Estimated by a model fitted to DFT

Pm-3m LaPb3(110) on Fm-3m Rb2PbCl6(110) was studied in surrogate r2SCAN+rVV10 (remark: this method failed a lab check: work of separation), where its interfacial work of separation equals 1.51 J m⁻².
tetragonal Hf2Ge(101) on top of MAX-phase Ti2AlN(0001) was studied in surrogate r2SCAN+rVV10, where its interfacial work of separation equals 3.78 J m⁻².